Surrogate-model predictions

silicon, Cu atom at an interstitial site next to a Fe interstitial; ML-estimated HSE06; binding energy at E_F = the conduction band's bottom: 0.42 eV
zinc-blende BAs, interstitial Hf atom [+1]; ML-estimated r2SCAN; long-range migration barrier: 2.9 eV
α-Al2O3, gallium substituting for aluminum paired with a S_O substitution; ML-estimated HSE06 (remark: shallow levels aren't counted); position of the +2/0 level above the VBM: 1.59 eV
AlN, Ta interstitial, q = +3, wurtzite; surrogate r2SCAN; migration energy: 1.71 eV
wurtzite ZnO, nearest-neighbor pair of a N interstitial and the O vacancy; surrogate HSE06 (remark: shallow levels aren't counted); transition level above valence band (+1/-1): 2.36 eV
wurtzite GaN, nearest-neighbour configuration of the Ga interstitial and interstitial Ga; surrogate HSE06; stabilization energy of the pair in Ga_i(+2) + Ga_i(+3) → Ga_i–Ga_i(+5): -2.14 eV
rutile GeO2, As on Ge's site next to Nb on Ge's site; ML-predicted HSE06; charge-conserving binding energy for As_Ge(-1) + Nb_Ge(+1) → As_Ge–Nb_Ge(0): 1 eV
crystalline InGaZnO4, with Ga and Zn ordered in rows, substitutional Al on the Ga site immediately neighbouring one Hf atom in place of a host In atom; estimated HSE06; binding energy, neutral complex from neutral partners: 0.06 eV
sinoite (Si2N2O), Al_Si substitution paired with interstitial F; ML-HSE06; binding energy for all-neutral constituents: 1.36 eV
monoclinic HfO2, complex of a Ba_Hf substitution and C on the Hf site; estimated HSE06 (remark: shallow levels aren't counted); location of ε(-4/-6) above the valence band edge: 5.55 eV
ZrSiO4 in I41/amd, S on O moving with a neighbouring V_O [+2], zircon-type; ML-predicted r2SCAN; long-range migration barrier: 2.34 eV
MgO in Fm-3m, Br on O's site next to Sc on Mg's site; surrogate HSE06; binding energy (attraction positive) for Br_O(+1) + Sc_Mg(0) → Br_O–Sc_Mg(+1): 0.28 eV